ML-r²SCAN+rVV10 gives CuP2F12 [P-1] a largest gap in the phonon spectrum of 89 cm^-1.